## Sc3AsO6 (P-1, No. 2), absolute temperature 300 K
ML-r²SCAN results
isotopically pure lattice thermal conductivity: 5.4 W/(m K)

## P42/mnm TaO2(101) on P43212 SiO2(001)
ML-r2SCAN+rVV10 with HSE06 band edges results
remark: this method failed a lab check
electron barrier: 2.88 eV

## Na3Au3As2 (R-3m)
ML-HSE06 results
estimated band gap: 0.46 eV

## ZnS/CdS0.3125Te0.6875 on InP(001)
ML-HSE06 + SOC results
remark: this method failed a lab check
electron barrier from the first layer into the second: -0.35 eV